{"formula": "Sn5SbTe4", "sg": "P-6m2", "xc": "ML-r²SCAN+rVV10", "resistivity times mean free path along worst axis [×10⁻¹⁶ Ω m²]": 29.8}
{"formula": "ZnCoAg7Au3", "sg": "P2_1", "xc": "ML-r²SCAN", "resistivity times mean free path along worst axis [×10⁻¹⁶ Ω m²]": 20.2}
{"formula": "ZnZr2", "sg": "Cmcm", "xc": "ML-r²SCAN", "resistivity times mean free path along worst axis [×10⁻¹⁶ Ω m²]": 25.9}
{"formula": "Ca4Ni3Rh", "sg": "Pmm2", "xc": "ML-r²SCAN", "resistivity times mean free path along worst axis [×10⁻¹⁶ Ω m²]": 51}
{"formula": "V3AlCo2", "sg": "P4/mmm", "xc": "ML-r²SCAN", "resistivity times mean free path along worst axis [×10⁻¹⁶ Ω m²]": 30.3}
{"formula": "BaSc3Co8P8", "sg": "P4/mmm", "xc": "ML-r²SCAN", "resistivity times mean free path along worst axis [×10⁻¹⁶ Ω m²]": 41.2}
{"formula": "CaPdCuZn", "sg": "R3m", "xc": "ML-r²SCAN", "resistivity times mean free path along worst axis [×10⁻¹⁶ Ω m²]": 20.0}
{"formula": "Dy2Ta20Nb15Rh3", "sg": "Pm", "xc": "ML-r²SCAN", "resistivity times mean free path along worst axis [×10⁻¹⁶ Ω m²]": 19.2}
{"formula": "LuNiB2PdPt", "sg": "Pnma", "xc": "ML-r²SCAN", "resistivity times mean free path along worst axis [×10⁻¹⁶ Ω m²]": 19.1}
{"formula": "Mg2Sc3ZnAu3", "sg": "Pnnm", "xc": "ML-r²SCAN", "resistivity times mean free path along worst axis [×10⁻¹⁶ Ω m²]": 28.4}
{"formula": "Sc2Sb", "sg": "I4/mmm", "xc": "ML-r²SCAN", "resistivity times mean free path along worst axis [×10⁻¹⁶ Ω m²]": 30.3}
{"formula": "SrAg4In8", "sg": "I4/mmm", "xc": "ML-r²SCAN", "resistivity times mean free path along worst axis [×10⁻¹⁶ Ω m²]": 18.3}
{"formula": "Y3IrRh2Zn3", "sg": "P-62m", "xc": "ML-r²SCAN", "resistivity times mean free path along worst axis [×10⁻¹⁶ Ω m²]": 21.7}
{"formula": "Y2NiSrGa4", "sg": "Amm2", "xc": "ML-r²SCAN", "resistivity times mean free path along worst axis [×10⁻¹⁶ Ω m²]": 32.5}
{"formula": "ErPd2Ba", "sg": "Pnma", "xc": "ML-r²SCAN", "resistivity times mean free path along worst axis [×10⁻¹⁶ Ω m²]": 37.2}
{"formula": "Sc2RhCMn", "sg": "C2/m", "xc": "ML-r²SCAN", "resistivity times mean free path along worst axis [×10⁻¹⁶ Ω m²]": 44.3}